None of the values below was calculated or measured; each is a machine-learned estimate of what the named method would yield. Some random noise has been added.

The ML-r2SCAN prediction for the work of separation (relaxed, with the impurity staying on whichever surface gives the lower energy) of Nb(110) deposited over 7.3 atoms of Cl per square nanometre on Si-ended X1 oxyorthosilicate-type La2SiO5(010) (remark: not checked against measurements) is 0.05 J/m².
Using ML-HSE06, we find that the capture energy (drop in energy on adding one neutral interstitial to the neutral cluster) for a single Ti interstitial attached to the SV complex in germanium is about 3.11 eV.
The pair stabilization energy (energy saved by combining two neutral defects into a neutral complex) that ML-HSE06 assigns to a defect pair in polar orthorhombic HfO2 with a single P atom replacing Hf next to an interstitial Sc atom is about 3.7 eV.
For Rh(111) on IrO2(110) (rutile structure) with Cl at a coverage of 0.10 ML where the two meet (remark: not checked against measurements), ML-r2SCAN gives the impurity-modified work of separation as about 1.1 J/m2.
ML-HSE06 predicts the pair binding energy (neutral charge states, negative if unbound) for the first-neighbour pair formed by the N_i defect and Ba substituting for Si in SiGe, ordered as zinc blende (the real alloy is random) to be about 1.9 eV.
Within the ML-r2SCAN+rVV10 approximation, the relaxed separation energy per unit area for a layer of W(110) on a substrate of WSi2(110) (molybdenum disilicide structure) with F at a coverage of 0.60 ML sandwiched between them (remark: this method has passed no lab check, and failed one on pairs that react) takes the value 1.16 J/m2.
Entry for Bi at a site normally held by Ge at an interface site in the Sn/Ge(001) stack (remark: an idealized interface): ML-r2SCAN segregation energy (dopant energy at the best interface site minus that inside the semiconductor) = about -1.0 eV.
Our ML-HSE06 estimate of the binding energy of the added interstitial for the defect in germanium made by adding the Cr_i defect to a vacancy whose nearest neighbours include three N (remark: all defects neutral) is 3.5 eV.
For a vacant site bordered by one P and one Be in substitutional positions in germanium, the total binding energy (fully separated minus clustered, neutral charge states throughout) expected from ML-HSE06 is 2.39 eV.
ML-HSE06 puts the binding energy (separated minus paired, all defects neutral) for a single Ag interstitial and the Cu interstitial side by side in Ge (Fd-3m) at 0.17 eV.
With ML-r2SCAN, the minimum segregation energy (interface minus semiconductor interior, at the most favourable site) for a single S interstitial at the interface that Si(110) forms with PtSn4 (remark: an idealized interface) is about -1.6 eV.
If you need the neutral-state binding energy for one Fe atom in an interstitial position and the Li_Ge substitutional defect side by side in SiGe (F-43m), ML-HSE06 gives 3.4 eV.
Based on ML-r2SCAN, the interfacial work of separation for the interface between Ni(111) and SnO2(100) (rutile structure) containing O at 0.29 monolayer coverage (remark: not checked against measurements) is estimated at 0.6 J/m².
The predicted interface segregation energy (lowest-energy interface site minus semiconductor bulk site) for P on a host lattice site at the interface of SiGe(001) with an overlayer of Ga (remark: an idealized interface), using ML-r2SCAN, is about -1.1 eV.
For a system consisting of interstitial Ag at the junction of Ti2In5 (relaxed from COD 7222709) and Si(111) (remark: an idealized interface), the ML-r2SCAN energy of segregation (dopant at the optimal interface site minus dopant in the semiconductor) is -2.1 eV.
The entry for the TiN(001)/Si-ended V3Si(111) (A15 structure) stack with 1/2 ML of Cl between the layers (remark: not checked against measurements) records the ML-r2SCAN relaxed separation energy per unit area as 0.4 J/m².
What does ML-HSE06 give for the vacancy-dopant cluster binding energy (amount by which the neutral cluster lies below all its isolated neutral parts) of a cluster of two N and two Be substituted next to a vacancy in Si? about 7.6 eV.
